Machine-learning estimates, not calculations

[ML-DFT-HSE06] zinc blende InP (space group F-43m), complex formed by Cl substituting for P and an In vacancy (Cl_P–V_In): complex binding energy (Cl_P[2+] + V_In[2−] ⇌ (Cl_P-V_In)[0], > 0 is attractive) = 2.31 eV
[surrogate DFT-HSE06] rutile SnO2 (space group P42/mnm), complex formed by C substituting for Sn and H in an interstitial position (C_Sn–H_i) (remark: shallow levels aren't counted): (2+/+) CTL above the VBM = 0.05 eV
[estimated DFT-HSE06] ferroelectric orthorhombic HfO2, complex formed by I substituting for O and Si substituting for Hf (I_O–Si_Hf) (remark: shallow levels aren't counted): (5+/3+) CTL above the VBM = 0.56 eV
[estimated DFT-HSE06] diamond cubic Si, complex formed by Na in an interstitial position and Ni in an interstitial position (Na_i–Ni_i): complex binding energy (neutral defects, > 0 is attractive) = 0.06 eV
[estimated DFT-HSE06] HfSiO4 (space group I41/amd), vacancy of Hf next to interstitial vanadium (V, which isn't a vacancy) (remark: shallow levels aren't counted): (3−/4−) CTL above the VBM = 7.09 eV
[surrogate DFT-r2SCAN] Al2O3 (space group R-3c), As migration by the vacancy mechanism, corundum, on O's site, paired with a vacancy of O, charge +1: migration barrier = 3.07 eV
[ML-estimated DFT-HSE06] rutile GeO2 (space group P42/mnm), complex formed by Mo substituting for Ge and F in an interstitial position (Mo_Ge–F_i): complex binding energy (neutral defects, > 0 is attractive) = 2.75 eV
[estimated DFT-HSE06] wurtzite AlN (space group P63mc), Li on Al's site next to interstitial Cl: complex binding energy (Li_Al[2−] + Cl_i[0] ⇌ (Li_Al-Cl_i)[2−], > 0 is attractive) = 1.06 eV
[surrogate DFT-HSE06] h-BN (space group P63/mmc), Mn on B's site next to interstitial vanadium (V, which isn't a vacancy): complex binding energy (Mn_B[−] + vanadium_i[+] ⇌ (Mn_B-vanadium_i)[0], > 0 is attractive) = 2.75 eV
[surrogate DFT-HSE06] wurtzite GaN (space group P63mc), F on N's site next to I on N's site (remark: shallow levels aren't counted): (4+/2+) CTL above the VBM = 1.54 eV
[ML-predicted DFT-HSE06] zinc-blende SiGe (space group F-43m), Ag on Ge's site next to C on Ge's site, an ordered alloy: complex binding energy (neutral defects, > 0 is attractive) = 0.43 eV
[ML-estimated DFT-HSE06] La2O3 (space group P-3m1), Na migration by the vacancy mechanism, hexagonal, on La's site, paired with a vacancy of La, charge -5: migration barrier = 1.66 eV
[surrogate DFT-HSE06] cubic CdTe, complex formed by As substituting for Te and Ni substituting for Cd (As_Te–Ni_Cd): complex binding energy (As_Te[−] + Ni_Cd[0] ⇌ (As_Te-Ni_Cd)[−], > 0 is attractive) = 0.08 eV
[estimated DFT-HSE06] beta-Ga2O3, complex formed by Mo substituting for Ga and S substituting for O (Mo_Ga–S_O): complex binding energy (Mo_Ga[3+] + S_O[2+] ⇌ (Mo_Ga-S_O)[5+], > 0 is attractive) = -1.44 eV
[ML-predicted DFT-HSE06] HfZrO4 (space group Pc), La on Hf's site next to a vacancy of Hf, an ordered alloy (remark: shallow levels aren't counted): (2−/3−) CTL above the VBM = 1.91 eV
[surrogate DFT-r2SCAN] Si3N4 (space group P63/m), O migration by the interstitial mechanism, β-phase, charge +2: migration barrier = 1.29 eV
[surrogate DFT-HSE06] Si2N2O (space group Cmc21), Ga on Si's site next to Sr on Si's site (remark: shallow levels aren't counted): (+/0) CTL above the VBM = 0.95 eV
[surrogate DFT-HSE06] zinc-blende GaSb (space group F-43m), Be on Ga's site next to interstitial Cl: complex binding energy (Be_Ga[−] + Cl_i[+] ⇌ (Be_Ga-Cl_i)[0], > 0 is attractive) = 0.53 eV
[estimated DFT-HSE06] diamond-cubic Ge, complex formed by substitutional S and K in an interstitial position (S_Ge–K_i): complex binding energy (S_Ge[0] + K_i[+] ⇌ (S_Ge-K_i)[+], > 0 is attractive) = 0.69 eV
[estimated DFT-HSE06] bixbyite In2O3 (space group Ia-3), La on In's site next to interstitial F (remark: shallow levels aren't counted): (0/−) CTL above the VBM = 0.99 eV
[ML-DFT-HSE06] wurtzite BeO, complex formed by Br substituting for O and Ge substituting for Be (Br_O–Ge_Be): complex binding energy (Br_O[+] + Ge_Be[0] ⇌ (Br_O-Ge_Be)[+], > 0 is attractive) = 0.57 eV
[ML-estimated DFT-HSE06] InGaZnO4 (space group P2/m), complex formed by Al substituting for In and a Zn-on-O antisite defect (Al_In–Zn_O), chemically ordered alloy: complex binding energy (neutral defects, > 0 is attractive) = 0.62 eV
[ML-estimated DFT-HSE06] cubic Sc2O3, complex formed by Ge substituting for Sc and N in an interstitial position (Ge_Sc–N_i): complex binding energy (neutral defects, > 0 is attractive) = 3 eV
[ML-predicted DFT-HSE06] alpha-quartz SiO2 (space group P3221), complex formed by a Si vacancy and Na in an interstitial position (V_Si–Na_i) (remark: shallow levels aren't counted): (2−/3−) CTL below the CBM = 2.82 eV